Estimated by a model fitted to DFT

| Formula | Space group | Case | Theory | Result |
|---|---|---|---|---|
| θ-Al2O3 | - | Ge at an Al site paired with Si on the Al site | surrogate HSE06 | pair binding energy at total charge -2 0.32 eV |
| wurtzite ZnO | P63mc | Cl_O-Cu_i complex | ML-estimated HSE06 | binding energy for all-neutral constituents -0.44 eV |
| rock-salt MgO | - | As substituting for O as a nearest neighbour of Hf on the Mg sublattice | ML-HSE06 | energy released by the reaction As_O(0) + Hf_Mg(+2) → As_O–Hf_Mg(+2) 0.37 eV |
| SiGe, ordered as zinc blende (the real alloy is random) | - | B on Si's site next to N on Ge's site | estimated HSE06 | binding energy (positive if they attract) (between neutral defects) 0.76 eV |
| alpha-quartz SiO2 | - | Se_O substitutional defect and a single B atom replacing Si side by side | ML-estimated HSE06 | binding energy at E_F = the valence band's top 3.87 eV |
| rhombohedral LaAlO3 | R-3c | Mn_Al-Si_Al complex | ML-estimated HSE06 | reaction energy gain for Mn_Al(+3) + Si_Al(+1) → Mn_Al–Si_Al(+4) -0.27 eV |
| HfZrO4 | Pc | Ga_O substitutional defect and substitutional Ta on the Hf site on neighbouring sites, an ordered alloy | ML-estimated HSE06 | pair binding energy for a Fermi level at the host's own trapped hole's level -0.33 eV |
| monoclinic ZrO2 | - | first-neighbour pair formed by substitutional Ni on the Zr site and a single Hf atom replacing Zr | ML-predicted HSE06 | association energy for Hf_Zr(0) + Ni_Zr(-3) → Hf_Zr–Ni_Zr(-3) 0.05 eV |
| zinc-blende ZnS | F-43m | interstitial F as a nearest neighbour of the Fe interstitial | ML-predicted HSE06 | pair binding energy for a Fermi level at the valence band's top 0.5 eV |
| diamond cubic Si | Fd-3m | vacancy of Si next to interstitial vanadium (V, which isn't a vacancy) | ML-HSE06 hybrid DFT | binding energy (positive if they attract) (Fermi level at mid-gap) 2.65 eV |
| beta-Ga2O3 | C2/m | nearest-neighbor pair of substitutional Sb on the Ga sublattice and In substituting for Ga | ML-HSE06 | binding energy at E_F = mid-gap -0.01 eV |
| zinc-blende InP | - | vacant In site next to a single As atom replacing In | ML-estimated HSE06 | binding energy (positive if they attract) (As_In(+1) + v_In(-2) → As_In–v_In(-1)) 1.47 eV |